At the ML model of a dielectric-dependent hybrid + SOC level, the β-Al$_{0.25}$In$_{0.25}$Ga$_{1.5}$O$_{3}$–β-(Al$_{0.75}$In$_{0.25}$)$_{2}$O$_{3}$ heterointerface, (010) orientation, at the in-plane lattice constant of β-Al$_{0.25}$In$_{0.25}$Ga$_{1.5}$O$_{3}$ (remark: this method failed a lab check) shows a valence band offset of β-Al$_{0.25}$In$_{0.25}$Ga$_{1.5}$O$_{3}$ with respect to β-Al$_{1.5}$In$_{0.5}$O$_{3}$ of 0.3 eV.

According to an ML model of a dielectric-dependent hybrid + SOC, β-Ga2O3/β-In0.5Ga1.5O3 on β-AlGaO3(−201) (remark: this method failed a lab check) has a valence band offset of β-Ga$_{2}$O$_{3}$ with respect to β-In$_{0.5}$Ga$_{1.5}$O$_{3}$ of -0.4 eV.